Machine-learning estimates, not calculations

Q: What does surrogate r²SCAN+rVV10 give for P-4m2 InGaAs2(001) [zincblende (100)] on R-3m RbErO2(0001)?
A: The work of separation is 0.37 J/m².

Task: estimate the surrogate r²SCAN+rVV10 result for a film of Pb (111) (Fm3̄m) on YbSi₂ (112̄1) (P6/mmm).
Answer: work of separation 1.15 J/m²

Task: estimate the surrogate r²SCAN+rVV10 result for a film of YSi₂ (112̄0) (P6/mmm) on WSi₂ (110) (I4/mmm).
Answer: work of separation 2.6 J/m²

Task: estimate the surrogate r²SCAN+rVV10 result for Fm-3m TbAs(100) on Fm-3m RbF(100) (remark: this method failed a lab check: work of separation).
Answer: work of separation 0.57 J/m²

Q: What does surrogate r²SCAN+rVV10 give for a film of YP (100) (Fm3̄m) on In (110) (I4/mmm)?
A: The work of separation is 0.81 J/m².

Q: What does surrogate r²SCAN+rVV10 give for a film of SnF₃ (100) (Fm3̄m) on Ba₂SnO₄ (001) (I4/mmm)?
A: The work of separation is 0.89 J/m².

Q: What does surrogate r²SCAN+rVV10 give for Fm-3m Pd(111) on P-3m1 ZrSe2(0001) (remark: this method failed a lab check: work of separation)?
A: The work of separation is 1.36 J/m².

Task: estimate the surrogate r²SCAN+rVV10 result for a film of Ti₂AlC (0001) (P6₃/mmc) on AuZn (111) (Pm3̄m).
Answer: work of separation 3.62 J/m²

Q: What does surrogate r²SCAN+rVV10 give for a film of CoSn (202̄1) (P6/mmm) on Re (101̄1) (P6₃/mmc)?
A: The work of separation is 4.12 J/m².

Task: estimate the surrogate r²SCAN+rVV10 result for Pm-3m Cu3Au(100) on Pnnm CuSe2(010).
Answer: work of separation 2.01 J/m²

Q: What does surrogate r²SCAN+rVV10 give for a film of SrS₂ (001) (I4/mcm) on YNiSb (110) (F4̄3m)?
A: The work of separation is 2.47 J/m².

Task: estimate the surrogate r²SCAN+rVV10 result for a film of ScSi (010) (Cmcm) on InP (111)B (F4̄3m) (remark: this method failed a lab check: work of separation).
Answer: work of separation 1.83 J/m²

Task: estimate the surrogate r²SCAN+rVV10 result for a film of ZrSe₃ (001) (P2₁/m) on CsF (100) (Fm3̄m).
Answer: work of separation 0.24 J/m²

Task: estimate the surrogate r²SCAN+rVV10 result for a film of Ar (100) (Fm3̄m) on Ca₃VN₃ (100) (Cmcm).
Answer: work of separation 0.16 J/m²

Q: What does surrogate r²SCAN+rVV10 give for a film of HoTe (100) (Fm3̄m) on ThNiSn (100) (F4̄3m) (remark: this method failed a lab check: work of separation)?
A: The work of separation is 1.42 J/m².

Q: What does surrogate r²SCAN+rVV10 give for a film of Fe (100) (Im3̄m) on SrPd₅ (101̄0) (P6/mmm)?
A: The work of separation is 3.28 J/m².

Q: What does surrogate r²SCAN+rVV10 give for a film of LaMg₃ (111) (Fm3̄m) on GeSe (100) (Pnma) (remark: this method failed a lab check: work of separation)?
A: The work of separation is 1.65 J/m².

Q: What does surrogate r²SCAN+rVV10 give for a film of CaO₂ (001) (I4/mmm) on BaMg₂Sb₂ (0001) (P3̄m1)?
A: The work of separation is 2.29 J/m².

Q: What does surrogate r²SCAN+rVV10 give for Fm-3m HoN(100) on P42/nmc HfO2(001)?
A: The work of separation is 1.64 J/m².

Q: What does surrogate r²SCAN+rVV10 give for a film of Zr₃AlN (001) (Cmcm) on AlInP₂ (112) (P4̄m2) [zincblende (110)] (remark: this method failed a lab check: work of separation)?
A: The work of separation is 2.1 J/m².

Q: What does surrogate r²SCAN+rVV10 give for La(001) on Hf-ended HfB2(0001) (aluminium diboride structure) (remark: this method has passed no lab check, and failed one on pairs that react)?
A: The work of separation is 2.6 J/m².

Task: estimate the surrogate r²SCAN+rVV10 result for a film of HfSi (210) (Pnma) on CrB (111) (Cmcm).
Answer: work of separation 3.34 J/m²

Q: What does surrogate r²SCAN+rVV10 give for a film of PdGa (110) (P2₁3) on Sr₂ZnN₂ (110) (I4/mmm) (remark: this method failed a lab check: work of separation)?
A: The work of separation is 1.64 J/m².

Q: What does surrogate r²SCAN+rVV10 give for a film of TiGe₂ (010) (Fddd) on Cu₂GeTe₃ (010) (Imm2)?
A: The work of separation is 1.04 J/m².

Task: estimate the surrogate r²SCAN+rVV10 result for Immm Ti3B4(001) on Cmc21 Gd3GaO6(110) (remark: this method failed a lab check: work of separation).
Answer: work of separation 1.74 J/m²

Task: estimate the surrogate r²SCAN+rVV10 result for a film of GeTe (100) (Fm3̄m) on MgF₂ (100) (P4₂/mnm).
Answer: work of separation 0.23 J/m²

Task: estimate the surrogate r²SCAN+rVV10 result for a film of Ta (100) (Im3̄m) on SrZnF₄ (001) (I4₁/a) (remark: this method failed a lab check: work of separation).
Answer: work of separation 1.69 J/m²

Task: estimate the surrogate r²SCAN+rVV10 result for a film of MgPSe₃ (0001) (R3̄) on CdCl₂ (0001) (R3̄m).
Answer: work of separation 0.21 J/m²

Q: What does surrogate r²SCAN+rVV10 give for Pm-3m Ni3Si(100) on Fm-3m ScSe(100)?
A: The work of separation is 2.69 J/m².

Q: What does surrogate r²SCAN+rVV10 give for a film of Na₂S₅ (110) (Pnma) on SnO₂ (100) (P4₂/mnm)?
A: The work of separation is 0.56 J/m².

Q: What does surrogate r²SCAN+rVV10 give for a film of CaO (100) (Fm3̄m) on CaSO₄ (001) (Cmcm)?
A: The work of separation is 0.37 J/m².

Q: What does surrogate r²SCAN+rVV10 give for the Rh (111)/SiC (101̄0) (4H type) interface (remark: this method failed its lab check)?
A: The work of separation is 3.79 J/m².